Approximate values from a learned model for possibly hypothetical materials

With ML-HSE06 + spin-orbit coupling, we obtain for the AlAs0.25P0.75–In0.75Ga0.25As0.125P0.875 heterointerface, strained to GaAs (001) (remark: this method failed a lab check) a CBM of In0.75Ga0.25As0.125P0.875 relative to AlAs0.25P0.75 of 0.08 eV.

With ML-r2SCAN with HSE06 band edges, we obtain for Hf5Ge3/AlAs(001) (remark: this method failed a lab check) an n-type Schottky barrier height of 0.77 eV.